Machine-learning estimates for known or invented materials.

| Compound | Space group | System | Method | Remark | Transition level above valence band (0/-1) [eV] |
|---|---|---|---|---|---|
| lead niobate | Pnma, no. 62 | Oᵢ center | ML-r2SCAN with HSE06 band edges | further charges may be stable | 1.68 |
| strontium zinc nitride (Sr₂ZnN₂) | I4/mmm, no. 139 | Mo_N center | ML-HSE06 | further charges may be stable | 1.54 |
| GeMo₂O₂S₆W | P-1, no. 2 | V_S center | ML-HSE06 | further charges may be stable | 1.19 |
| AsCsS₃ | P2₁, no. 4 | V_Cs center | ML-HSE06 | further charges may be stable | 0.47 |
| lanthanum(III) selenite | Pnma, no. 62 | Cl_O center | ML-r2SCAN with HSE06 band edges | further charges may be stable | 2.63 |
| As₃SbSi₂Zn₂ | C2, no. 5 | Li_Zn center | ML-r2SCAN with HSE06 band edges | further charges may be stable | 0.02 |
| Mg2C | Fm-3m | Mn on C's site | ML-HSE06 | further charges may be stable | 1.15 |
| Rb2AsO3F | Pnma | interstitial O | ML-r2SCAN+rVV10 with HSE06 band edges | further charges may be stable | 3.11 |
| strontium monofluorophosphate | P2₁/c, no. 14 | In_Sr center | ML-r2SCAN+rVV10 with HSE06 band edges | further charges may be stable | 3.98 |
| P₂S₆Zn | C2/c, no. 15 | O_S center | ML-r2SCAN with HSE06 band edges | further charges may be stable | 2.68 |
| AlN | P63mc | Ti on Al's site | ML-r2SCAN | further charges may be stable | 5.00 |
| distrontium stannate | Cmce, no. 64 | Al_Sn center | ML-HSE06 | further charges may be stable | 1.04 |
| LaP7 | P21/c | Si on P's site | ML-HSE06 | further charges may be stable | 0.40 |
| CdSiAsP | Cc | C on As's site | ML-r2SCAN with HSE06 band edges | further charges may be stable | 0.00 |
| SrZnO2 | Pnma | N on O's site | ML-r2SCAN with HSE06 band edges | further charges may be stable | 2.11 |
| As₂Pt₃S₈ | P-3m1, no. 164 | V_Pt center | ML-HSE06 | further charges may be stable | 0.94 |
| Ca3HfZr2N6 | C2/m | Pt on Ca's site | ML-DD-RSH-CAM | further charges may be stable | 1.27 |
| elpasolite Cs₂ErF₆Na | - | V_Er center | ML-HSE06 | further charges may be stable; 4f levels left out | 2.17 |
| scandium gallium fluoride (ScGa₂F₉) | I-43d, no. 220 | O_F center | ML-HSE06 | further charges may be stable | 4.30 |
| Sc4In2O9 | P-3c1 | N on O's site | ML-r2SCAN with HSE06 band edges | further charges may be stable | 2.20 |
| barium tin phosphide (Ba₃Sn₂P₄) | P2₁/c, no. 14 | C_P center | ML-HSE06 | further charges may be stable | 0.50 |
| Ba8Al10O5(BO3)12 | P-1 | interstitial O | ML-HSE06 | further charges may be stable | 2.60 |
| scandium oxide fluoride | R-3, no. 148 | F_O center | ML-DD-RSH-CAM | further charges may be stable | 7.59 |
| PtGeSe | Pca21 | I on Se's site | ML-r2SCAN with HSE06 band edges | further charges may be stable | 1.05 |
| calcium difluoride | Pnma, no. 62 | O_F center | ML-r2SCAN with HSE06 band edges | further charges may be stable | 4.31 |
| potassium sodium lithium phosphide (K₉Na₃Li₁₂P₈) | P3m1, no. 156 | Si_P center | ML-r2SCAN+rVV10 with HSE06 band edges | further charges may be stable | 0.95 |
| Ag₂GeS₄Sn | Pmn2₁, no. 31 | Cl_S center | ML-HSE06 | further charges may be stable | 1.43 |
| silver beryllium tin sulfide (Ag₂BeSnS₄) | I-4, no. 82 | vanadium replacing tin | ML-r2SCAN with HSE06 band edges | further charges may be stable | 1.21 |
| lutetium gallium sulfide (Lu₅GaS₉) | P-1, no. 2 | Mg_Lu center | ML-r2SCAN with HSE06 band edges | further charges may be stable | 0.45 |
| copper indium gallium oxide (Cu₂InGaO₄) | P-3m1, no. 164 | N_O center | ML-r2SCAN with HSE06 band edges | further charges may be stable | 0.61 |
| silver niobium sulfide (Ag₃NbS₄) | P-43m, no. 215 | W_Nb center | ML-DD-RSH-CAM | further charges may be stable | 2.77 |
| silicon dicarbide | P4₃2₁2, no. 96 | B_C center | ML-r2SCAN | further charges may be stable | 0.65 |